Machine-learning estimates, not calculations

- Ir3Si(101) deposited on VIr3(111): ML-r2SCAN+rVV10 ideal work of separation 5.6 J/m²
- Al3Sc(111)/NbN(001) interface: ML-r2SCAN+rVV10 (remark: this method has passed no lab check, and failed one on pairs that react) ideal work of separation 1.8 J/m²
- ZrSi2(001) deposited on HfGe2(010): ML-r2SCAN+rVV10 ideal work of separation 2.6 J/m²
- Mo5Ge3(100) deposited on BaS3(001): ML-r2SCAN+rVV10 (remark: this method failed a lab check: work of separation) ideal work of separation 1.7 J/m²
- Ag(111)/NaTaO3(120) interface: ML-r2SCAN+rVV10 (remark: this method failed a lab check: a work of adhesion's change between two substrates) ideal work of separation 0.5 J/m²
- Be(0001)/β-silicon nitride-type Si3N4(0001) interface: ML-r2SCAN+rVV10 (remark: this method failed its lab check) ideal work of separation 1.3 J/m²
- Fm-3m NaBr(110) on F-43m SiC(110): ML-r2SCAN+rVV10 ideal work of separation 0.8 J/m²
- Fm-3m Ag(111) on Fm-3m Pb(100): ML-r2SCAN+rVV10 ideal work of separation 1.4 J/m²
- In(001) deposited on CdAs2O6(10-12): ML-r2SCAN+rVV10 (remark: this method failed a lab check: work of separation) ideal work of separation 1.5 J/m²
- MnPd(001) deposited on Y2BiO2(001): ML-r2SCAN+rVV10 ideal work of separation 3 J/m²
- Al(110) deposited on SrCaSn(001): ML-r2SCAN+rVV10 (remark: this method failed a lab check: work of separation) ideal work of separation 1.2 J/m²
- Dy(0001) deposited on K2PtS2(001): ML-r2SCAN+rVV10 (remark: this method failed a lab check: work of separation) ideal work of separation 0.9 J/m²
- Fd-3m YPt2(110) on P63/mmc Ti3AlC2(0001): ML-r2SCAN+rVV10 ideal work of separation 4.3 J/m²
- AgCoO2(10-10) deposited on cubic CdS(110): ML-r2SCAN+rVV10 ideal work of separation 0.9 J/m²
- Pm-3m LaZn(110) on Fm-3m Pt(111): ML-r2SCAN+rVV10 ideal work of separation 4.2 J/m²
- Nb5Te4(100) deposited on LaOF(100): ML-r2SCAN+rVV10 (remark: this method failed a lab check: work of separation) ideal work of separation 0.3 J/m²
- Ru2B3(10-10) deposited on Pt2Si(112): ML-r2SCAN+rVV10 ideal work of separation 3.8 J/m²
- As(0001) deposited on Na(111): ML-r2SCAN+rVV10 ideal work of separation 0.8 J/m²
- Fm-3m Th(100) on P-3m1 Hf2N2S(01-11): ML-r2SCAN+rVV10 (remark: this method failed a lab check: work of separation) ideal work of separation 1.9 J/m²
- TiW(111) [bcc (111)] deposited on PaIr3(110): ML-r2SCAN+rVV10 ideal work of separation 6.3 J/m²
- I4/mmm Ca4P2O(001) on I4/mmm Sr4As2O(001): ML-r2SCAN+rVV10 ideal work of separation 0.7 J/m²
- Cmcm BaPdS2(110) on Fdd2 Au2O3(100): ML-r2SCAN+rVV10 ideal work of separation 1.6 J/m²
- TiO(201) deposited on LaH2(110): ML-r2SCAN+rVV10 ideal work of separation 1.6 J/m²
- Co2B(211) deposited on Nb5Te4(110): ML-r2SCAN+rVV10 ideal work of separation 1.9 J/m²
- cubic CdS(110) deposited on TiPtGe(110): ML-r2SCAN+rVV10 ideal work of separation 2 J/m²
- Ta2Se(001) deposited on HfB12(100): ML-r2SCAN+rVV10 ideal work of separation 0.7 J/m²
- In(101)/rutile-type GeO2(110) interface: ML-r2SCAN+rVV10 (remark: this method failed a lab check: a work of adhesion's change between two substrates) ideal work of separation 0.9 J/m²
- TaNi2(001) deposited on YGa2(11-20): ML-r2SCAN+rVV10 ideal work of separation 3.5 J/m²
- Y3TaO7(100) deposited on TiPtGe(110): ML-r2SCAN+rVV10 ideal work of separation 1.9 J/m²
- Mo(100) deposited on AgInO2(01-12): ML-r2SCAN+rVV10 (remark: this method failed a lab check: work of separation) ideal work of separation 2.7 J/m²
- BeTe(110) deposited on LaRhO3(100): ML-r2SCAN+rVV10 ideal work of separation 2.2 J/m²
- BaAg2(112) deposited on Ni3S2(10-11): ML-r2SCAN+rVV10 ideal work of separation 1.5 J/m²